Calculated results with some random noise added

1. Y2O3 (space group Ia-3), Mg on interstitial sites [+2], bixbyite: approximate r2SCAN migration barrier (in all three dimensions) 1 eV
2. cubic GaAs, substitutional In on the Ga sublattice beside C on the As site: approximate HSE06 energy lowering upon pairing, C_As(-1) + In_Ga(0) → C_As–In_Ga(-1) 0.1 eV